monoclinic Fe2PaAt4Br2 in C2/m was studied in ML-r2SCAN+rVV10 shifted to the HSE06 gap, where its static electronic birefringence equals 0.260.
orthorhombic Na2Mo2O7 in Cmce was studied in ML-r²SCAN, where its log-log slope of magnetic moment versus volume equals 0.11.
trigonal SrZn2As2 in P-3m1 was studied in ML-r²SCAN, where its vibrational Helmholtz energy A_vib at 298 K equals -36 meV atom⁻¹.
Within ML-r2SCAN+rVV10, amorphous 74.2BaO-13.2Al2O3-12.6P2O5 (mol%) (remark: a learned potential made the glass) is found to have a mean bond length ⟨d⟩ of 2.456 Å.
The Ag interstitial (Ag(i)) in sinoite (Si2ON2) was studied in ML-r2SCAN, against HSE06's band edges, where its deepest defect level measured from the nearest band edge equals 1.55 eV.
the cubic C (111)/Cu2ZnSnSe4 (100) interface was studied in ML-r2SCAN+rVV10 with HSE06 band edges, where its conduction-band offset (film minus the substrate) equals 3.58 eV.
tetragonal ScFeCo2Si3Rh2 in P-4 was studied in ML-r²SCAN, where its real part of the dielectric function at 633 nm equals 3.5.
FeCr3AuTe6 in R3 was studied in ML-r²SCAN, where its N(E_F) equals 0.252 per eV per atom.
tetragonal VW2Ir9 in P4/mmm was studied in ML-r²SCAN, where its ε_2 at 2 eV excluding the intraband (Drude) term equals 44.4.
Within ML-r²SCAN, orthorhombic SrYRh2In4 in Amm2 is found to have a stiffness coefficient c12 of 83 GPa.
orthorhombic CaPdSc3 in Pnma was studied in ML-r²SCAN, where its ε_2 at 2 eV excluding the intraband (Drude) term equals 13.5.
monoclinic BiCoO(AsO4) in P21/c was studied in ML-r2SCAN+U and HSE06, where its ΣI_IR equals 5585 km/mol.
Within ML-HSE06, orthorhombic BaSr3Al8C8 in Amm2 is found to have a predicted minimum direct band gap of 1.04 eV.
orthorhombic PbMnO(ScO3) in Pnma was studied in ML-r2SCAN+U, where its separation of the two highest valence bands in the VBM spin channel equals 0.023 eV.
Within ML-r²SCAN, hexagonal YSc3Mg3 in P63/m is found to have a total magnetic moment per atom of 0.007 μB/atom.
tetragonal MnPd4S3 in I4/mmm was studied in ML-r²SCAN, where its resistivity–mean free path product along the best axis equals 18.3 ×10⁻¹⁶ Ω m².
Within ML-r²SCAN, cubic Sr2TiSnO6 in Fm-3m is found to have a B of 180 GPa.
A neutral Bi vacancy in BiCrO3 in Ima2 (Bi-rich) was studied in ML-r²SCAN, where its total magnetic moment change ΔM equals 1.02 μB.
N on S's site in GeS2 in I-42d was studied in ML-DD-RSH-CAM (remark: further charges may be stable), where its charge-state transition level (0/-) under the CBM equals 2.76 eV.
Within ML-r²SCAN, Y7Pd2S2 in Imm2 is found to have a L* (CIELAB colour) of 72.4.
tetragonal Sr2HgF6 in I4/mmm was studied in ML-r2SCAN+U, where its characteristic Debye temperature Θ equals 301 K.
Within ML-r²SCAN, trigonal Rh2AuZn3 in P-3m1 is found to have a stiffness coefficient c13 of 115 GPa.
orthorhombic Ag6ZrPd in Amm2 was studied in ML-r²SCAN, where its N(E_F) equals 0.434 per eV per atom.
rhombohedral YLa3Ru8 in R3m was studied in ML-r²SCAN, where its energy of cohesion equals 5.72 eV/atom.